Surrogate-model predictions

At the ML-hybrid DFT (HSE06) level, the complex formed by a substitutional O impurity and an interstitial vanadium atom in diamond cubic Si [Fd-3m, #227] shows a binding energy (positive if they attract) (O_Si(0) + vanadium_i(0) → O_Si–vanadium_i(0)) of 2.24 eV. At the ML-HSE06 level, the C_In-F_O pair in bixbyite In2O3 shows a neutral complex dissociation energy of 0.7 eV. At the ML-predicted HSE06 level, a missing Mg atom paired with interstitial Mn in rock-salt MgO shows a binding energy associated with v_Mg(-1) + Mn_i(+3) → v_Mg–Mn_i(+2) of 4.3 eV. According to estimated HSE06, Cl occupying one As site with one Li atom in an interstitial position as its nearest neighbour in ZB GaAs has a complex binding energy with E_F at the conduction band's bottom of 0.35 eV. At the ML-HSE06 level, the Li_Hf-Co_i pair in baddeleyite-type HfO2 shows a binding energy (positive if they attract) (between neutral defects) of 7.16 eV. According to ML-predicted HSE06, C at an O site next to a Be interstitial in α-quartz SiO2 has a binding energy (positive if they attract) (between neutral defects) of 4.39 eV. According to ML-HSE06, Ti substituting for Si beside Al at a C site in 4H-SiC [P63mc] has a binding energy (positive if they attract) (between neutral defects) of 0.6 eV. According to estimated HSE06, the nearest-neighbour configuration of the I-on-N substitution and substitutional Ca on the Ga site in hexagonal GaN has a binding energy associated with Ca_Ga(-1) + I_N(+2) → Ca_Ga–I_N(+1) of 1.25 eV. According to estimated HSE06, a nearest-neighbor pair of an extra, interstitial Ni atom and a V_Ga vacancy in beta-Ga2O3 has a neutral-state association energy of 6.32 eV. According to surrogate HSE06, a nearest-neighbor pair of S substituting for N and a Ca atom occupying a B site in h-BN [P63/mmc] has a stabilization energy of the pair in Ca_B(-1) + S_N(0) → Ca_B–S_N(-1) of 1.28 eV. According to ML-HSE06, a complex of substitutional Li on the Al site and an extra F atom between lattice sites at nearest-neighbour separation in α-Al2O3 has a fixed-charge binding energy for Li_Al(0) + F_i(0) → Li_Al–F_i(0) of 1.59 eV. At the surrogate HSE06 level, a complex of tantalum substituting for zirconium and tantalum replacing a zirconium atom in monoclinic ZrO2 shows a pair binding energy (Ta_Zr(0) + Ta_Zr(0) + e⁻ → Ta_Zr–Ta_Zr(-1)) of 0.18 eV.